Surrogate-model predictions

[ML-predicted r2SCAN+rVV10] Rh(110)/YNbO4(010) stack (remark: this method failed a lab check: work of separation): work of separation = 1.09 J/m²